Estimates, from a fitted model

For each compound: ML-estimated band gap E_g [eV]; ML-estimated melting point [K]; ML-estimated Young's modulus [GPa]
Ba3Lu2O5F2: 5.3, 2026, 110
Cr11TeH2Cl11: 1.6, 730, 31
CsPr9Cd8Te3Se19: 1.8, 1412, 55
Sr4Hf3O10: 5.7, 2739, 210
Ba2As1.37Sb0.63S5: 1.9, 1149, 42
CsBa2Ta3O10: 3.6, 1884, 150
Al2Cu0.39Zn0.61O4: 3.4, 1965, 250
BeTe0.9993I0.0007: 2.8, 1881, 100
Bi1.74Sb0.26YO4Cl: 2.3, 1393, 100
Ba2Sr2As2O (I4/mmm, #139): 1.2, 1653, 67
Cs2Cd2.4Be0.6Te4: 2.4, 1063, 25
Sr2NiOsO6: 0.62, 1775, 130
La2EuSnSe5: 1.1, 1625, 73
CrSe4Br (P-1): 0.9, 800, 32
CsPbI1.03Br1.97: 2.2, 792, 19
GaAsSe4: 1.9, 846, 32
Li2AgMoF6: 3.0, 851, 47
AuGa5S8: 2.6, 1294, 62
Ba0.3Mg0.7GdCuSe3: 1.9, 1452, 73
RbZrPO5: 5.3, 1764, 120
La9Si3Ag7Se23: 2.0, 1362, 67
Be0.99In0.01Te: 2.8, 1800, 90
Sr5CaSe6: 3.7, 2107, 73
Na0.94Cs0.06Br: 6.9, 975, 27